Machine-learning estimates, not calculations

4H-carborundum, B incorporated on the C sublattice next to Be incorporated on the C sublattice (B_C–Be_C); estimated hybrid DFT (HSE06); binding energy (energy cost of separating the pair) for n-type limit, E_F = E_c -1.03 eV